Estimates from a network trained on simulations for real and hypothetical materials.

Calculations on Co and Ag on each other's sites in Ag2 Co5 S7 (space group Cc) (charge: 0) with ML-r2SCAN yield a formation energy of a pair of neighbouring anti-site defects of 0.56 eV.

Calculations on the Sn(101)–1L-SnSe interface with ML-r2SCAN+rVV10 yield a rigid work of separation of 0.54 J m-2.

With ML-r2SCAN, we obtain for Pb6 Rb4 Sb10 Zn7 (space group R3c) (temperature: 300) a mean κ_lat at 300 K with no phonon–isotope scattering (r2SCAN phonon BTE) of 0.53 W m-1 K-1.

Calculations on amorphous S₉₀Sn₁₀ with ML-r2SCAN+rVV10 (remark: a learned potential made the glass) yield a density ρ of 2.50 g/cm³.

Calculations on O at the P position in Al3 Ga1 In2 P6 (space group P4₁2₁2) with ML-HSE06 (remark: further charges may be stable) yield a (+1/0) donor level above the valence band of 1.37 eV.

Calculations on the (011) surface of PbAl2S4 (space group Cccm) (from the bulk band edges) with ML-HSE06 yield an E_vac − E_VBM of 7.18 eV.

Calculations on Br3 In1 V1 (space group Pnma) with ML-r2SCAN+U+rVV10 yield a heat of formation of -1.01 eV/atom.

Calculations on the 4H-SiC(0001)/ScB₁₂ interface with ML-r2SCAN yield a specific interfacial energy of 1.36 J m-2.

Calculations on the β-Ga₂O₃(100)/CuGa₂ interface with ML-r2SCAN with HSE06 band edges (remark: this method failed a lab check) yield an electron Schottky barrier of 0.41 eV.

With ML-r2SCAN, we obtain for the c-BN(001)/MgEr interface a specific interfacial energy of 1.82 J m-2.

Calculations on Cd1 Mg1 S2 (space group Cmmm) with ML-HSE06 yield an estimated Eg of 2.99 eV.

With ML-r2SCAN+rVV10 with HSE06 band edges, we obtain for a Ca₃V₂O₈(201)/CuGaSe₂(103) junction a valence band offset Ev(Ca₃V₂O₈) − Ev(CuGaSe₂) of -3.50 eV.